Machine-learning estimates for known or invented materials (not simulated directly)

ML-DFT-r2SCAN predicts that AuZr4C2S (No. 187) has an average interband ε₂ between 800 and 2500 nm of 35.8. ML-r2SCAN+rVV10 with HSE06 band edges gives Fm-3m YH2(111) on P21/c HfO2(10-1) (remark: this method failed a lab check) a Schottky barrier Φp of 4.61 eV. ML-r2SCAN shifted to the HSE06 gap predicts that Np2SrFr3O9 (No. 164) has an Abbe value of 14.3. ML-DFT-r2SCAN gives Ag2GeBr6 (No. 19) a lattice vibrational free energy at 100 K of 8.0 meV/atom. ML-DFT-r2SCAN predicts that CuMg3C4O12 (No. 5) has a band gap pressure coefficient of 4 meV/GPa. ML-r2SCAN+rVV10 predicts that Rb9Si2Bi3S13 (P3) has a band gap pressure coefficient of -8 meV/GPa. ML-DFT-r2SCAN gives Pd2Ba2GeP (No. 187) a VLT (10 nm film) of 50.1 %. ML-DFT-r2SCAN gives Al5Sr4 (No. 194) an A^U of 0.104. ML-r2SCAN+rVV10 predicts that Ca3La2C13Se2 (F222) has a reflectivity for light of wavelength 450 nm of 13.6 %. ML-DFT-r2SCAN gives Rh8Pt7Ag8GaLa2 (No. 82) a Q_LSP (−ε′/ε″) at 633 nm of 0.31. ML-DFT-r2SCAN gives ReCdZnMgO6 (No. 225) a bulk modulus B of 167 GPa. ML-DFT-r2SCAN gives the (010) surface of Na2AgSb (Cmcm) an energy of occupied surface states above the valence band maximum of 0.144 eV. ML-BEEF-vdW gives Sr3LaSc2Ni3 (Cmcm) a net spin moment of 0.001 μB per atom. ML-r2SCAN+rVV10 shifted to the HSE06 gap predicts that PdNaPS4 (No. 136) has a birefringence at 589 nm of 0.37. ML-DFT-r2SCAN gives Cu2Ge3O8 (No. 12) a lattice vibrational free energy at 1000 K of -176 meV/atom. ML-DFT-r2SCAN gives Au9Zn2Sr3 (No. 71) an interband contribution to ε2 at 0.75 eV of 46.9. ML-DFT-r2SCAN gives RuRaF6 (No. 166) a Debye temperature ΘD based on the mean phonon frequency ⟨ω⟩ of 496 K. ML-DFT-r2SCAN predicts that W21Ga4Pu14Ca (No. 139) has a hyperbolic window width of 0.000 eV. ML-r2SCAN+rVV10 shifted to the HSE06 gap predicts that NpInPb2Cl8 (No. 147) has a 589 nm refractive index of 1.98. ML-DD-r2SCANH with spin-orbit coupling gives Mg4Te2SeO (No. 11) a minimum direct energy gap less the fundamental gap with the dielectric-dependent hybrid DD-r²SCANH of 0.008 eV. ML-r2SCAN+U+rVV10 shifted to the HSE06 gap gives MnCuCs2Cl6 (No. 129) a direct optical absorption onset E_onset at 10 μm⁻¹ of 1.70 eV. ML-DFT-r2SCAN gives Ag4HoSc (No. 186) a reflectivity at the dip of 40.6 %. ML-DFT-r2SCAN gives ZnHgCo2Ba (No. 107) an unscreened Drude ħω_p of 2.80 eV. ML-DFT-r2SCAN gives Cu4MnSc (No. 216) an interband contribution to ε2 at 1 eV of 25.8.